Estimates, from a fitted model

Each compound, then its ML-estimated formation enthalpy [eV/atom]
Bi2 Na3: -0.42
CeZn13: -0.20
Ir7 Y2: -0.50
CuPO5H3: -1.5
NbP4: -0.50
Cl15 P3 Sc2: -1.4
Ga(HO)3: -1.5
Sm2MnBr2O4: -2.8
Gd₀.₉₉Tb₀.₀₁CoSe₂.₉₆₈: -1.2
Cu4 O7 P2: -1.6
Ga5 S2: -0.43
Ca2 Ga1 H5 O12 Se2: -1.6
F6 In1 Na3: -2.9
In2 Ni7: -0.11
As5 Be6 Ga4 Sb3: -0.22
Mg1 O2 Rb2: -2.0